Machine-learning estimates, not calculations

* monoclinic ZrO2, Li on Zr's site next to Ti on Zr's site: ML-predicted HSE06 binding energy of the -3 complex 0.38 eV
* B4 ZnO, complex of I in place of one O atom and an Y atom occupying a Zn site: ML-estimated HSE06 binding energy (positive if they attract) (I_O(+1) + Y_Zn(+1) → I_O–Y_Zn(+2)) -0.52 eV